Surrogate-model predictions

Crystal & Case & Theory & Result \\
\hline
zinc-blende GaAs & substitutional rhenium on the gallium sublattice beside indium in place of one gallium atom & ML-estimated HSE06 & binding energy with pair and constituents neutral 0.08 eV \\
orthorhombic Si2N2O & Y on Si's site next to interstitial Ni & ML-predicted HSE06 & binding energy (positive if they attract) (Y_Si(-1) + Ni_i(+1) → Y_Si–Ni_i(0)) 1.42 eV \\